# Properties predicted by machine learning for known or invented materials

Task: estimate the ML-r2SCAN+rVV10 with HSE06 band edges result for the fcc Pb(100)/cubic PbS(100) contact, lattice match 2 (remark: this method failed a lab check).
Answer: Φ$_{Bn}$ -0.20 eV

Task: estimate the ML-r2SCAN+rVV10 with HSE06 band edges result for R-3c Zr3O(10-11) on P-4m2 AlGaAs2(112) [zincblende (110)] (remark: this method failed a lab check).
Answer: Φ$_{Bn}$ 0.82 eV

Task: estimate the ML-r2SCAN+rVV10 with HSE06 band edges result for the cubic AuZn(111)/orthorhombic InS(010) contact (remark: this method failed a lab check).
Answer: Φ$_{Bn}$ 1.03 eV

Task: estimate the ML-r2SCAN+rVV10 with HSE06 band edges result for the cubic LaRh$_2$(111)/rhombohedral KNdS$_2$(10$\bar{1}$4) contact (remark: this method failed a lab check; 4f levels left out).
Answer: Φ$_{Bn}$ 0.43 eV

Q: What does ML-r2SCAN+rVV10 with HSE06 band edges give for the hexagonal Ru(0001)/vacancy-ordered double perovskite Cs$_2$ZrCl$_6$(100) contact (remark: this method failed a lab check)?
A: The Φ$_{Bn}$ is 1.34 eV.

Task: estimate the ML-r2SCAN+rVV10 with HSE06 band edges result for the orthorhombic Co$_2$Si(101)/rhombohedral RbLuS$_2$(0001) contact (remark: this method failed a lab check).
Answer: Φ$_{Bn}$ 3.05 eV

Task: estimate the ML-r2SCAN+rVV10 with HSE06 band edges result for the cubic ScAl$_3$(110)/orthorhombic Ag$_3$PS$_4$(100) contact (remark: this method failed a lab check).
Answer: Φ$_{Bn}$ 0.86 eV

Q: What does ML-r2SCAN+rVV10 with HSE06 band edges give for Pm-3m HoHg(100) on P-3m1 CaMg2As2(0001) (remark: this method failed a lab check; 4f levels left out)?
A: The Φ$_{Bn}$ is 0.35 eV.